Estimates, from a fitted model

# ML-estimated hardness [GPa]
Ti0.9744Ta0.0406S2 | 1.62
Ir3Ni | 2.41
SScTa | 6.0
F-43m Pd5Ti | 3.17
CoCuFeNi | 1.85
C2PZr3 | 14.3
Cu0.05As1.9Pt0.116Te2.784 | 1.32
NiPd5Sn3 | 3.41
O7Pr2Ti2 | 9.6
Ho6Tl2GeO13 | 8.0
N6Y | 2.41
P63/mmc Cd38Nd9 | 1.51
BaCu2 | 1.92
OPd5RhSc2 | 4.42
AgScYb | 1.64
B2FeLi2Rh5 | 7.6
Al2Nd3Sn2 | 4.01
Cs4SnCu7Sb2O16 | 4.48
Pnma SnTa2 | 5.2
Yb7Ge6 | 3.19
N6Ru6Y | 14.6
Ti0.96Mn0.04C0.97 | 29.9
Nb6Sr | 2.42
Mn6Ta7 | 10.1
Pt4.02Rh1.98 | 0.82
Si3Te7 | 1.56
Ti0.31Ta0.69C | 28.7
Ba6Sn23 | 1.16
La3Si2 | 3.84
Rh0.978Fe0.026Pt0.006Co0.0018Ni0.0042As | 7.1
Lu0.931Mg0.1649Sn0.008Pd1.8961 | 5.2
Ge4Cu4S3 | 3.40